Furthermore, YAgSeO (space group P4/nmm) exhibits an ML-estimated thermal conductivity of 1.59 W/(m K).

The ML-estimated forbidden gap of Rb₂MnCl₃.₅I₀.₅ is on the order of 3.68 electron volts.

Regarding CaSi₀.₆Al₁.₄, its ML-estimated total thermal conductivity is 8.3 W/(m K).

Exercise 4. Use the fact that the ML-estimated energy gap of Sb₇.₅₂Bi₀.₄₈S₈.₁ is 1.52 electron volts.

Yes — the room-temperature ML-estimated energy gap of In1.01Cu0.4Se2.6 is 0.64 eV.

The ML-estimated Debye temperature θ_D of ScAl₉Ni₃ lies near 727 K.

The ML-estimated band gap of Ca0.01La0.99SCl is close to 4.22 electron-volts.

Using LaIn₀.₂₂Co₄.₇₈? Its ML-estimated Young's modulus is 130 GPa.

Subject: Rb₂NiBr₄(H₂O)₂ ML-estimated refractive index
Hi, the value is 1.77.

Hint: Eu₃FeS₄Cl has an ML-estimated energy gap of 2.57 eV.

Moreover, K₂BaSe₂ has an ML-estimated band gap E_g of 1.07 eV.

Ba₃Al₂(SiSe₄)₃ / ML-estimated shear modulus / 18 GPa